* SrInPt (Pnma): ML-DFT (r2SCAN) C13 50 GPa
* Ba3Dy4O9 (P2_1/c): ML-DFT (r2SCAN) C13 67 GPa
* C8H6BrPt3O (P-1): ML-r2SCAN+rVV10 C13 16 GPa
* ordered CaSi0.75Ge0.25Ir2 (P2): ML-DFT (r2SCAN) C13 122 GPa
* Dy2Y6H6C21O15 (P2_1): ML-DFT (r2SCAN) C13 56 GPa
* CrNi2Ga2 (C2/m): ML-DFT (r2SCAN) C13 82 GPa
* Ta2GeHf (P4/mmm): ML-DFT (r2SCAN) C13 132 GPa
* KAg3S2 (C2/m): ML-DFT (r2SCAN) C13 29 GPa
* Sc4ZrCu5 (P4/mmm): ML-DFT (r2SCAN) C13 77 GPa
* Ni4ZnMg2 (C2/m): ML-DFT (r2SCAN) C13 77 GPa
* Ba2Au4CuGe3 (P-4m2): ML-DFT (r2SCAN) C13 65 GPa
* Ca2Mn3CN3 (C2/m): ML-DFT (r2SCAN) C13 56 GPa
* Hf3IrN (Cmcm): ML-DFT (r2SCAN) C13 132 GPa
* Sc2TiPd3 (C2): ML-DFT (r2SCAN) C13 95 GPa
* Sc2MgIr2 (P-3m1): ML-DFT (r2SCAN) C13 92 GPa
* BaSr3Fe (P-31m): ML-r2SCAN+rVV10 C13 7 GPa
* La4N2O3 (C2/m): ML-r2SCAN+rVV10 C13 63 GPa
* La4In3Ni2 (P2/m): ML-DFT (r2SCAN) C13 40 GPa
* Sr2Ni(TeO3)3 (Pbam): ML-r2SCAN+U C13 32 GPa
* Sc2PtAl3 (P6_3/mmc): ML-DFT (r2SCAN) C13 69 GPa
* Sr5Co4Ir (P4/mmm): ML-DFT (r2SCAN) C13 20 GPa
* Hg4NiTaO8 (Cmmm): ML-r2SCAN+U C13 81 GPa
* Ho2Al8Zn5P4Os4 (P-1): ML-DFT (r2SCAN) C13 79 GPa
* Mg2MnAl2Fe3S9 (C2/m): ML-DFT (r2SCAN) C13 53 GPa
* Sr19ZnBi6Ir3 (Cc): ML-r2SCAN+rVV10 C13 17 GPa
* Ba2CdGa3 (P63/mmc): ML-DFT (r2SCAN) C13 22 GPa
* MnGa2Sb2(PO4)6 (R-3): ML-r2SCAN+U C13 53 GPa
* SrCoO3 (P2/c): ML-r2SCAN+U C13 54 GPa
* Sr4Ac6Th2Mg3S20 (P-1): ML-r2SCAN+rVV10 C13 42 GPa
* Al3Sn2F17 (C2/m): ML-DFT (r2SCAN) C13 35 GPa
* CaSb2O6 (P4_2/mnm): ML-r2SCAN+U C13 117 GPa
* La5Ir4Ge10 (P4/mbm): ML-DFT (r2SCAN) C13 73 GPa